Surrogate-model predictions

Calculations on the SnF₃(100)/CaHCl(001) interface with surrogate r2SCAN+rVV10 yield a work per unit area to separate the interface into two free surfaces of 0.4 J m-2.

With surrogate r2SCAN+rVV10, we obtain for the BaNiO₃(11-20)/K₂SnCl₆(110) interface a work per unit area to separate the interface into two free surfaces of 0.7 J m-2.